Properties predicted by machine learning for materials that may not exist (not calculations)

- GeSb2Se4(010) surface in Pbam, from the bulk band edges: ML-HSE E_vac − E_VBM 5.1 eV
- GdNiAl2 in Cmmm, (111) surface: ML-r²SCAN electron work function 3.9 eV
- R-3m RbHoS2(10-14) on Pnma SrGd2O4(001): ML-r²SCAN+rVV10 with HSE06 band edges (remark: 4f levels left out) VBM of the film relative to the substrate 1.2 eV
- diyttrium tritelluride in Ia-3: ML-r²SCAN+rVV10 (remark: without LO-TO splitting) highest Γ-point phonon frequency 184 cm^-1
- PdNaO2(10-2) surface in P2/m: an ML model of the study of adsorption in HSE06 (starting from r²SCAN's structures) ΔE_ads(CO) at the HSE06 level -1.2 eV
- AlNiTa in F-43m: ML-r²SCAN conduction-band effective mass 0.3 m₀
- C10H12N2O5S in P21: ML-r²SCAN+rVV10 effective mass of holes 9 m₀
- titanium monosilicide(001) surface in I41/amd: ML-r²SCAN electron work function 3.6 eV
- Zr3HfMg2N6 in P3m1: ML-r²SCAN E_f -1.7 eV per atom
- junction between PbSnO3 and PbSn0.75Zr0.25O3, (001) orientation, at the in-plane lattice constant of SrTiO3: an ML model of a dielectric-dependent hybrid+SOC (remark: this method failed a lab check) CBM of the second layer relative to the first layer 0.2 eV
- La3Si4Te4Pd14 in P4/mmm: ML-r²SCAN bulk modulus B 97 GPa
- In2Rb3Sb3 in Cmcm: ML-r²SCAN+rVV10 direction-averaged phonon thermal conductivity of the isotopically pure crystal at 300 K from the Boltzmann transport equation with r2SCAN 0.7 W/(m K)
- Al2Rh3Sc in P4/mmm: ML-r²SCAN ħω_p (r²SCAN) 4.0 eV
- LaSiIr2 in R-3m, (11-20) surface: ML-r²SCAN electron work function 3.8 eV
- Cu3Co9O16 in Cm: ML-r²SCAN+U E_f -1.1 eV per atom
- RhPt6GaTi in P4/mmm: ML-r²SCAN bulk modulus B 247 GPa
- Mg2Ti2O5Cl2 in I4/mmm: ML-r²SCAN+rVV10 E_f -3.0 eV per atom
- CaSc3Ni2Pb2O14 in P-1: ML-HSE estimated energy band gap 1.9 eV
- Bi(01-12) [R-3m]/SiC2N4(100) [Pn-3m] Schottky contact: ML-r²SCAN+rVV10 with HSE06 band edges (remark: this method failed a lab check) n-type barrier height 3.4 eV
- amorphous Hf0.7In0.3O1.85 on GaN: ML-r²SCAN with hybrid band edges (remark: a learned potential made the glass; this method failed a lab check) electron tunneling barrier 0.5 eV
- FeSbS2O2 in P-1: ML-r²SCAN bulk modulus B 27 GPa
- AlZn4Cu7 in P-1: ML-HSE estimated energy band gap 0.0 eV
- K4Bi3SbO12 in R3: ML-r²SCAN conduction-band effective mass 0.6 m₀
- In3Al4Mg3Hf18N16 in Cmcm: ML-r²SCAN E_f -1.5 eV per atom
- Mg4Se3S in R3m, Sb at the Se position: an ML model of the study of a defect (r²SCAN+rVV10, against HSE06's band edges) (remark: further charges may be stable) ΔHf of the defect at EF = E_VBM + Eg/2 in its most favorable growth limit 1.6 eV
- amorphous Si0.93Pb0.07O1.93: ML-r²SCAN+rVV10 (remark: a learned potential made the glass) density (d) 2.6 g cm⁻³
- InRhAu2 in P63/mmc: ML-r²SCAN E_f -0.2 eV per atom
- amorphous Sn75Zn13Mg12 oxide: ML-r²SCAN+rVV10 (remark: a learned potential made the glass) Young's modulus E 126 GPa
- MnNi2InN in P-3m1, (01-11) surface: ML-r²SCAN electron work function 4.4 eV
- MgRhIn in I4mm, neutral Mg vacancy, Mg-rich: ML-r²SCAN E_form 1.3 eV
- ZnGeSe2(103) surface in I-42d: an ML model of the study of adsorption in HSE06 (starting from r²SCAN+rVV10's structures) adsorption energy E_ads of O at the HSE06 level 1.1 eV
- MgCd4Te5 in I-4m2, Li on Mg's site: ML-r²SCAN+rVV10 with HSE06 band edges (remark: further charges may be stable) acceptor level (0/-) above Ev 0.1 eV